Formula; Symmetry; Case; Theory; Remark; Result
LuTaO4; P2/c, no. 13; Ge_Lu; ML-DD-RSH-CAM; further charges may be stable; trap level E_t − E_v (0/-) 4.48 eV
amorphous Al62Hf26Ge12 oxide; -; -; ML-r2SCAN with HSE06's shift; "a learned potential made the glass; this method failed a lab check"; estimated Tauc-plot optical bandgap 5.49 eV